# Values estimated by a neural network for real and hypothetical materials (not simulated directly)

| formula | method | mass density [g/cc] |
|---|---|---|
| a-(Al2O3)0.482(La2O3)0.196(Ta2O5)0.107(SiO2)0.214 | an ML model of a learned potential | 4.51 |